formula & space group & case & theory & result \\
\hline
ScMg3Au2 & Pmc21 & (010) surface & ML-r2SCAN & OH adsorption energy (r2SCAN) -2.06 eV \\
YP$_2$ & Pnma, orthorhombic & (001)-oriented surface & ML-r2SCAN & E$_{ad}$ of C using r²SCAN 3.21 eV \\
Na$_4$Zn$_3$Si$_5$As$_{10}$ & P1, triclinic & (120)-oriented surface & ML-RPBE & E$_{ads}$(H) from RPBE -0.19 eV \\
Ag$_2$GeTe$_3$ & Imm2, orthorhombic & (101)-oriented surface & ML-r2SCAN & E$_{ad}$ of H using r²SCAN -0.02 eV \\
Sc2B4C & Pbam & (021) surface & ML-RPBE & E$_{ads}$ of OH (RPBE) -1.97 eV \\
Mg$_3$AgZn$_8$ & P3m1, trigonal & (10$\bar{1}$1)-oriented surface & ML-r2SCAN & E$_{ad}$ of O using r²SCAN -0.95 eV \\
ordered PdGa$_{0.5}$Al$_{0.5}$ & Fm$\bar{3}$m, cubic & (110)-oriented surface & ML-RPBE & E$_{ads}$ of OH (RPBE) -0.26 eV \\
ScB$_2$C & Pbam, orthorhombic & (110)-oriented surface & ML-RPBE & E$_{ads}$(H) from RPBE -0.89 eV \\
Ba3Al4N6 & P1 & (310) surface & an ML model of the study of adsorption in HSE06+D4 (starting from r2SCAN+rVV10's structures) & S adsorption energy (HSE06+D4) -2.00 eV \\
LuMo(PO$_4$)$_3$ & R3c, rhombohedral & (10$\bar{1}$4)-oriented surface & an ML model of the study of adsorption in HSE06+D4 (starting from r2SCAN's structures) & H adsorption energy (HSE06+D4) -1.78 eV \\
Fe$_2$CoRuP$_2$ & Pmc2$_1$, orthorhombic & (010)-oriented surface & ML-r2SCAN & CO adsorption energy (r2SCAN) -2.07 eV \\
W$_3$AlSi & P4/nmm, tetragonal & (111)-oriented surface & an ML model of the study of adsorption in HSE06+D4 (starting from r2SCAN's structures) & H adsorption energy (HSE06+D4) -1.05 eV \\
YAu$_5$ & F$\bar{4}$3m, cubic & (210)-oriented surface & an ML model of the study of adsorption in HSE06+D4 (starting from r2SCAN's structures) & S adsorption energy (HSE06+D4) -1.69 eV \\
Ir$_2$B & P2$_1$/m, monoclinic & (001)-oriented surface & ML-RPBE & E$_{ads}$(H) from RPBE -0.42 eV \\
CaMgSnAs$_2$ & Cmc2$_1$, orthorhombic & (310)-oriented surface & an ML model of the study of adsorption in HSE06+D4 (starting from r2SCAN's structures) & N adsorption energy (HSE06+D4) 0.82 eV \\
RbLa(SO$_4$)$_2$ & P$\bar{1}$, triclinic & (001)-oriented surface & ML-RPBE & E$_{ads}$(H) from RPBE 1.43 eV \\
Al$_2$SbO$_6$ & P4$_2$/mnm, tetragonal & (101)-oriented surface & ML-RPBE & E$_{ads}$(H) from RPBE -2.28 eV \\
NiAu$_2$Zn & Fm$\bar{3}$m, cubic & (221)-oriented surface & ML-r2SCAN & OH adsorption energy (r2SCAN) -0.09 eV \\
Nb$_5$Fe$_4$P$_4$ & I4/m, tetragonal & (121)-oriented surface & ML-RPBE & E$_{ads}$ of CO (RPBE) -1.91 eV \\
Zn2TiSnN4 & Pmn21 & (120) surface & ML-RPBE & E$_{ads}$(N) from RPBE 1.83 eV \\
Ti$_2$NiCu$_2$ & Immm, orthorhombic & (103)-oriented surface & ML-RPBE & E$_{ads}$(H) from RPBE -0.65 eV \\
CaAuGaO4 & Pna21 & (120) surface & ML-RPBE & E$_{ads}$(H) from RPBE -1.42 eV \\
Na$_5$GeP$_3$ & C2/c, monoclinic & (100)-oriented surface & an ML model of the study of adsorption in HSE06+D4 (starting from r2SCAN's structures) & S adsorption energy (HSE06+D4) -1.04 eV \\
Sr$_3$Ge$_2$ & P4/mbm, tetragonal & (201)-oriented surface & ML-RPBE & E$_{ads}$ of CO (RPBE) -0.83 eV \\